{"compound": "Sr6SeO5", "space_group": "I4mm, No. 107", "method": "ML-r²SCAN", "splitting between the lowest and second-lowest conduction bands [eV]": 0.44}
{"compound": "Sr3O2(SO4)", "space_group": "P21/m, No. 11", "method": "ML-r²SCAN", "splitting between the lowest and second-lowest conduction bands [eV]": 0.98}
{"compound": "Ru2Br4Cl4O", "space_group": "R-3, No. 148", "method": "ML-r²SCAN+rVV10", "splitting between the lowest and second-lowest conduction bands [eV]": 0.03}
{"compound": "MgIn2P2", "space_group": "P21/m", "method": "ML-r²SCAN+rVV10", "splitting between the lowest and second-lowest conduction bands [eV]": 0.25}
{"compound": "Os4ZnGa6Si", "space_group": "P2", "method": "ML-r²SCAN", "splitting between the lowest and second-lowest conduction bands [eV]": 0.12}
{"compound": "LaRbMg2S4", "space_group": "Cmcm, No. 63", "method": "ML-r²SCAN", "splitting between the lowest and second-lowest conduction bands [eV]": 0.15}
{"compound": "Mg3TaTl2CoTe6", "space_group": "R3c", "method": "ML-r²SCAN+rVV10", "splitting between the lowest and second-lowest conduction bands [eV]": 0.15}
{"compound": "Cs2BaPbAs2", "space_group": "Pmc21, No. 26", "method": "ML-r²SCAN+rVV10", "splitting between the lowest and second-lowest conduction bands [eV]": 0.24}
{"compound": "Mg2HfZrSe6", "space_group": "Fm-3m, No. 225", "method": "ML-r²SCAN+rVV10", "splitting between the lowest and second-lowest conduction bands [eV]": 0.04}
{"compound": "Na2Li2SbCS6", "space_group": "R3c, No. 161", "method": "ML-r²SCAN+rVV10", "splitting between the lowest and second-lowest conduction bands [eV]": 0.28}
{"compound": "Li4Mg(SCN)6", "space_group": "P-1, No. 2", "method": "ML-r²SCAN", "splitting between the lowest and second-lowest conduction bands [eV]": 0.05}
{"compound": "LiAsOSe", "space_group": "P21, No. 4", "method": "ML-r²SCAN", "splitting between the lowest and second-lowest conduction bands [eV]": 0.31}
{"compound": "Cd2(SO4)(OH)2", "space_group": "P21/c, No. 14", "method": "ML-r²SCAN", "splitting between the lowest and second-lowest conduction bands [eV]": 2.32}
{"compound": "SrTi(BO3)2", "space_group": "R-3, No. 148", "method": "ML-r²SCAN", "splitting between the lowest and second-lowest conduction bands [eV]": 0.09}
{"compound": "Tl4Ge2PtSe3S4", "space_group": "C2/m, No. 12", "method": "ML-r²SCAN+rVV10", "splitting between the lowest and second-lowest conduction bands [eV]": 0.73}
{"compound": "C12H12Cl4N2Ag", "space_group": "P21, No. 4", "method": "ML-r²SCAN+rVV10", "splitting between the lowest and second-lowest conduction bands [eV]": 0.02}